Approximate values from a learned model:

When Cs2Ge3K4Se9 in P-1 is calculated with ML-r2SCAN+rVV10, the electron band mass is 1.2 m_e.

We ran ML-r2SCAN+rVV10 on H5N3O2S2 in P21 and found that its electron band mass is 2.3 m_e.

When MgRh3Sb3Ti2 in Cc is calculated with ML-r2SCAN, the electron band mass is 1.7 m_e.

We ran ML-r2SCAN+rVV10 on Be3Cl3PS2Si in C222 and found that its electron band mass is 0.7 m_e.

We ran ML-r2SCAN+rVV10 on Cl2Cs6F27Ge10H in Pm and found that its electron band mass is 2.0 m_e.

We ran ML-r2SCAN on Al10Ba3O20Se in C2/m and found that its electron band mass is 4 m_e.

When B16H20N2 in P21/c is calculated with ML-r2SCAN+rVV10, the electron band mass is 4 m_e.

When As2CaCdK2 in Pmc21 is calculated with ML-r2SCAN, the electron band mass is 0.13 m_e.